Machine-learning estimates for real and hypothetical materials (not calculations)

Crystal, Method, Remark, Result
hexagonal La(0001)/trigonal BaMg2As2(10-11) Schottky contact, ML-r2SCAN+rVV10 with HSE06 band edges, this method failed a lab check, E_c − E_F at the interface 0.14 eV
single-layer WS2 in contact with graphite, ML-r2SCAN+rVV10, -, ideal work of separation (unrelaxed) 0.34 J/m²